Compound & Symmetry & Case & Functional & Remark & (1−/0) CTL above the VBM [eV] \\
\hline
Al$_2$GaSb$_3$ & Cc, #9 & magnesium on the gallium site & ML-r²SCAN+rVV10 with HSE06 band edges & further charges may be stable & 0.0 \\
Zn$_2$Sr$_2$O$_2$SeS & P3m1, #156 & nitrogen on the sulfur site & ML-r²SCAN with HSE06 band edges & further charges may be stable & 0.9 \\
Mo$_4$La$_3$O$_{16}$F & P$\bar{1}$, #2 & magnesium on the lanthanum site & ML-HSE06 & further charges may be stable & 1.0 \\
Ba9Hf3Te5Se10 & P-42m & Ni on Se's site & ML-HSE06 & further charges may be stable & 1.2 \\
cation-ordered rock salt lithium orthoniobate & - & nitrogen on the oxygen site & ML-HSE06 & further charges may be stable & 2.0 \\
lanthanum gallate & R$\bar{3}$c, #167 & lead on the oxygen site & ML-HSE06 & further charges may be stable & 3.8 \\
Bi$_2$Mg$_2$Ba & P$\bar{3}$m1, #164 & lead on the bismuth site & ML-HSE06 & further charges may be stable & 0.1 \\
CuBSe2 & I-42d & N on Se's site & ML-r²SCAN with HSE06 band edges & further charges may be stable & 0.1 \\
gallium nitride & P6$_3$mc, #186 & silver on the gallium site & ML-r²SCAN with HSE06 band edges & further charges may be stable & 1.6 \\
YSrF$_5$ & C2/c, #15 & vanadium on the yttrium site & ML-HSE06 & further charges may be stable & 6.2 \\
BeZn$_3$Se$_4$ & P$\bar{4}$3m, #215 & cesium on the zinc site & ML-HSE06 & further charges may be stable & 0.8 \\
Al2Mo3O12 & Pbcn & As on O's site & ML-r²SCAN with HSE06 band edges & further charges may be stable & 3.7 \\
VGaH3N3O13 & C2/m & vanadium self-interstitial & ML-DD-RSH-CAM & further charges may be stable & 5.4 \\
barium zirconate & R$\bar{3}$c, #167 & chromium on the zirconium site & ML-HSE06 & further charges may be stable & 1.6 \\
Ti$_5$La$_2$O$_{13}$ & C2, #5 & vacant oxygen site & ML-r²SCAN with HSE06 band edges & further charges may be stable & 3.8 \\
sodium metaphosphate & P$\bar{1}$, #2 & nitrogen on the oxygen site & ML-r²SCAN with HSE06 band edges & further charges may be stable & 2.6 \\